Formula & Space group & Theory & Result \\
\hline
Cd$_{3}$CrN$_{4}$ & No. 62 & ML-r2SCAN & hole mass 1.2 m₀ \\
ordered Sn$_{0.5}$Si$_{0.5}$S$_{2}$ & No. 12 & ML-r²SCAN+rVV10 & hole mass 1.1 m₀ \\
BiCoMoO$_{5}$ & No. 15 & ML-r²SCAN+U & hole mass 2.0 m₀ \\
C$_{5}$H$_{4}$ClNO$_{2}$ & No. 14 & ML-r²SCAN+rVV10 & hole mass 6 m₀ \\
GeGa$_{2}$O$_{4}$ & No. 14 & ML-r²SCAN+U & hole mass 4 m₀ \\
K$_{2}$Na$_{2}$UHg$_{4}$Te$_{2}$Cl$_{12}$ & No. 2 & ML-r²SCAN+rVV10 & hole mass 13 m₀ \\
KLu$_{3}$F$_{10}$ & No. 225 & ML-r2SCAN & hole mass 10 m₀ \\
Na2SiS3 & C2/m & ML-r²SCAN, averaged at 300 K, over all directions & mean hole effective mass m$_{h}$* 2.1 m₀ \\